Surrogate-model predictions

bromellite (BeO), V_Be-Ni_i pair
functional: surrogate HSE06
remark: shallow levels aren't counted
transition level above valence band (+2/+1): 0.4 eV

HfSiO4 [I41/amd], Ge migration by the interstitial mechanism, zircon-type, charge +2
functional: ML-r2SCAN
energy barrier for diffusion (excluding formation): 0.78 eV